At the ML-r2SCAN and r2SCAN+rVV10 level, Li5 P1 S1 (#194) shows a static dielectric constant of 11.7.
At the ML-r2SCAN+rVV10 level, R-3c Ga2O3(0001) on Pnnm FeAs2(101) (remark: this method failed a lab check) shows a work of interfacial separation of 1.08 J/m2.
According to an ML model of a dielectric-dependent hybrid with spin–orbit coupling, a BixY1−xScO3 (x = 0.5)/LaGaxSc1−xO3 (x = 0.5) heterostructure on a (001) SrTiO3 substrate (remark: this method failed a lab check) has a conduction band step from Bi0.5Y0.5ScO3 to LaGa0.5Sc0.5O3 of 1.46 eV.
According to ML-r2SCAN with HSE06 band edges, a Mg dopant on a Sc site in Ca1 O6 Sc2 Ti1 (#146) (remark: further charges may be stable) has an ε(0/−) − Ev of 1.05 eV.
According to ML-r2SCAN, Ba2Ga2H2O5 (P21/c) has a bulk modulus of 56 GPa.
At the ML-r2SCAN+rVV10 level, a-(ZnO)0.53(GeO2)0.31(TiO2)0.16 (remark: a learned potential made the glass) shows a Young's modulus of 87 GPa.
According to ML-r2SCAN, a (311)-oriented Mo1 Os1 V2 surface (#225) has a surface energy of 3.55 J/m2.
According to ML-r2SCAN, Mo87Hf13 metallic glass (at.%) (remark: a learned potential made the glass) has a mass density (ρ) of 10.59 g/cm^3.
According to ML-r2SCAN, Cu1 Ru5 Y6 (#71) has a G of 46.6 GPa.
According to ML-r2SCAN, Co1 Np2 S5 (#15) has a predicted band gap of 0.21 eV.
According to ML-r2SCAN, Ga4 Ge5 La2 (#69) has a predicted band gap of 0.00 eV.
At the ML-r2SCAN level, a W3Mg gate on ZrO2, interfacial oxygen 4.5 nm⁻² (remark: a learned potential made the glass; this method failed a lab check) shows a metal gate effective work function of 3.74 eV.